Within ML-r2SCAN+rVV10, Sr2Ge(100) on top of 6H SiC(10-10) is found to have a shortest film–substrate distance of 2.31 Å.